AlAs0.0625Sb0.9375/Al0.0625Ga0.9375Sb interface grown on GaAs(110) by ML-HSE06 with spin–orbit coupling (remark: this method failed a lab check) => CBM of Al0.0625Ga0.9375Sb relative to AlAs0.0625Sb0.9375 0.25 eV
GaAs0.8125Sb0.1875/In0.375Al0.625P interface grown on GaAs(001) by ML-HSE06 with spin–orbit coupling (remark: this method failed a lab check) => CBM of In0.375Al0.625P relative to GaAs0.8125Sb0.1875 0.03 eV
In0.0625Ga0.9375As/AlAs0.4375Sb0.5625 interface grown on GaAs(001) by ML-HSE06 with spin–orbit coupling (remark: this method failed a lab check) => CBM of AlAs0.4375Sb0.5625 relative to In0.0625Ga0.9375As 0.11 eV
Si0.5Ge0.5/Si0.53125Ge0.46875 interface grown on Ge(001) by ML-HSE06 with spin–orbit coupling (remark: this method failed a lab check) => CBM of Si0.53125Ge0.46875 relative to Si0.5Ge0.5 -0.04 eV
GaAs0.1875Sb0.8125/Al0.5625Ga0.4375As0.6875Sb0.3125 interface grown on InP(001) by ML-HSE06 with spin–orbit coupling (remark: this method failed a lab check) => CBM of Al0.5625Ga0.4375As0.6875Sb0.3125 relative to GaAs0.1875Sb0.8125 0.16 eV
GaSb/In0.1875Al0.75Ga0.0625As0.875Sb0.125 on InAs(110) by ML-HSE06 with spin–orbit coupling (remark: this method failed a lab check) => CBM of In0.1875Al0.75Ga0.0625As0.875Sb0.125 relative to GaSb -0.27 eV
In0.25Al0.1875Ga0.5625As/CdSe0.5Te0.5 interface grown on In0.4375Al0.5625P(110) by ML-HSE06 with spin–orbit coupling (remark: this method failed a lab check) => CBM of CdSe0.5Te0.5 relative to In0.25Al0.1875Ga0.5625As -0.51 eV
In0.875Al0.125As/Al0.625Ga0.375As0.6875Sb0.3125 on InAs0.4375P0.5625(001) by ML-HSE06 with spin–orbit coupling (remark: this method failed a lab check) => CBM of Al0.625Ga0.375As0.6875Sb0.3125 relative to In0.875Al0.125As 0.86 eV